Properties predicted by machine learning for real and hypothetical materials.

When triclinic Co$_3$NbO$_8$ (space group No. 1) is calculated with ML-hybrid DFT (HSE06), the predicted band gap is 2.3 eV.
We ran ML-hybrid DFT (HSE06) on triclinic C$_{24}$Ag$_{24}$Cl$_6$Cu$_2$N$_4$O$_8$ (space group No. 2) and found that its predicted band gap is 1.4 eV.
We ran ML-G0W0@HSE06 with spin-orbit coupling on ThTiZnCdP2N2 (space group R-3m) and found that its predicted band gap is 0.7 eV.
When cubic ordered ZnTe$_{0.25}$Se$_{0.75}$ (space group No. 215) is calculated with an ML model of an optimally tuned hybrid with spin-orbit coupling, the predicted band gap is 2.4 eV.